Estimates for ideal, clean interfaces

With ML-predicted r2SCAN+rVV10, we obtain for an Y3Ge4(001) (Cmcm)/Ta3AlC2(0001) (P6_3/mmc) junction a work of separation of 3.56 J m⁻².

Calculations on a CdS(110) (F-43m)/RbSmS2(10-14) (R-3m) junction with ML-predicted r2SCAN+rVV10 yield a work of separation of 0.64 J m⁻².

With ML-predicted r2SCAN+rVV10, we obtain for a ZrB12(100) (Fm-3m)/Rh(100) (Fm-3m) junction a work of separation of 5.45 J m⁻².

With ML-predicted r2SCAN+rVV10, we obtain for a NbIr3(100) (Pm-3m)/PtSb(10-10) (P6_3/mmc) junction a work of separation of 3.14 J m⁻².

Calculations on P21/m HfTe3(001) on Fm-3m Co2FeAl(110) with ML-predicted r2SCAN+rVV10 yield a work of separation of 1.82 J m⁻².

Calculations on P63/mmc Cr2AlC(0001) on Pm-3m TbHg(111) with ML-predicted r2SCAN+rVV10 yield a work of separation of 3.29 J m⁻².

With ML-predicted r2SCAN+rVV10, we obtain for a Ti2AlC(0001) (P6_3/mmc)/LaTaO4(100) (P2_1/c) junction (remark: this method failed a lab check: work of separation) a work of separation of 2.11 J m⁻².

Calculations on a Ni3Si(100) (Pm-3m)/Cr(110) (Im-3m) junction with ML-predicted r2SCAN+rVV10 yield a work of separation of 4.89 J m⁻².